* Ta3Ni3Ge2Si (P-62m, #189): ML-r2SCAN meta-GGA ρλ along the worst axis 27.0 ×10⁻¹⁶ Ω m²
* PtZnMn (P21/m): ML-r2SCAN meta-GGA ρλ along the worst axis 24.6 ×10⁻¹⁶ Ω m²
* La5Y4Zn5Ag2Sn2 (P1, #1): ML-r2SCAN meta-GGA ρλ along the worst axis 47.9 ×10⁻¹⁶ Ω m²
* CaCu2Sn (R-3m, #166): ML-r2SCAN meta-GGA ρλ along the worst axis 30.2 ×10⁻¹⁶ Ω m²